Task: estimate the ML-r²SCAN result for CaYCu4In2 (Pmm2).
Answer: Debye temp. 277 K

Task: estimate the ML-r²SCAN result for hexagonal HoFe2Al (P6_3/mmc, No. 194).
Answer: Debye temp. 353 K

Q: What does ML-r²SCAN+rVV10 give for monoclinic BiLaAl2S6 (C2/c, No. 15)?
A: The Debye temp. is 244 K.

Task: estimate the ML-r²SCAN result for orthorhombic ScNb2Mo2 (Cmcm, No. 63).
Answer: Debye temp. 316 K

Task: estimate the ML-r²SCAN result for Hf2Mg4NiIr6Rh11 (P-4m2).
Answer: Debye temp. 388 K

Q: What does ML-r²SCAN give for Ba2PdCuSn4 (Amm2)?
A: The Debye temp. is 218 K.

Q: What does ML-r²SCAN give for tetragonal Rh2BiAl (P4/mmm, No. 123)?
A: The Debye temp. is 276 K.

Q: What does ML-r²SCAN give for TiTbW2 (P4/mmm)?
A: The Debye temp. is 239 K.

Q: What does ML-r²SCAN give for hexagonal BaYO(BO3) (P-62m, No. 189)?
A: The Debye temp. is 402 K.

Q: What does ML-r²SCAN+rVV10 give for C12H12Ag2N8Ni (P-3)?
A: The Debye temp. is 275 K.

Task: estimate the ML-r²SCAN result for hexagonal KYPt4 (P6/mmm, No. 191).
Answer: Debye temp. 217 K

Q: What does ML-r²SCAN give for monoclinic Ca2Ir3Ge5 (C2/c, No. 15)?
A: The Debye temp. is 318 K.

Task: estimate the ML-r²SCAN result for MnTi5B2 (Immm).
Answer: Debye temp. 606 K

Q: What does ML-r²SCAN give for tetragonal Na5LaMg4O16 (I4_1/a, No. 88)?
A: The Debye temp. is 538 K.

Task: estimate the ML-r²SCAN result for U3As5Pd3 (P21).
Answer: Debye temp. 248 K

Q: What does ML-r²SCAN give for monoclinic Ni2Au3Sn2 (C2/m, No. 12)?
A: The Debye temp. is 188 K.

Q: What does ML-r²SCAN give for monoclinic TiV6Mo2 (C2/m, No. 12)?
A: The Debye temp. is 364 K.

Q: What does ML-r²SCAN give for orthorhombic Zn3Cd9Si10Ni2 (Cmmm, No. 65)?
A: The Debye temp. is 293 K.

Q: What does ML-r²SCAN give for fcc ErH3?
A: The Debye temp. is 307 K.

Task: estimate the ML-r²SCAN result for tetragonal Ba3Au2In (P4/mmm, No. 123).
Answer: Debye temp. 143 K

Q: What does ML-r²SCAN give for tetragonal VW4B3 (I4/mcm, No. 140)?
A: The Debye temp. is 548 K.

Task: estimate the ML-r²SCAN+U result for triclinic MgSn2GaO6 (P1, No. 1).
Answer: Debye temp. 488 K

Task: estimate the ML-r²SCAN result for V3Co4Sn4Pd4Rh (P4mm).
Answer: Debye temp. 309 K

Q: What does ML-r²SCAN+rVV10 give for monoclinic C8H10CdBr2N4 (Pc, No. 7)?
A: The Debye temp. is 209 K.

Q: What does ML-r²SCAN give for SrNiZn2F8 (Cmmm)?
A: The Debye temp. is 354 K.

Task: estimate the ML-r²SCAN+rVV10 result for hexagonal La3CdAlSe7 (P6_3, No. 173).
Answer: Debye temp. 231 K

Task: estimate the ML-r²SCAN result for RuRh5P4 (C2/m).
Answer: Debye temp. 442 K

Task: estimate the ML-r²SCAN result for orthorhombic Ti3Rh2PdAuAl2 (Amm2, No. 38).
Answer: Debye temp. 375 K

Q: What does ML-r²SCAN+rVV10 give for delafossite KErSe2?
A: The Debye temp. is 249 K.

Q: What does ML-r²SCAN give for orthorhombic La3InS6 (P2_12_12, No. 18)?
A: The Debye temp. is 302 K.

Task: estimate the ML-r²SCAN result for ScRh2GeC (Cmcm).
Answer: Debye temp. 371 K

Task: estimate the ML-r²SCAN result for tetragonal In3Zn2Pt (P4/mmm, No. 123).
Answer: Debye temp. 174 K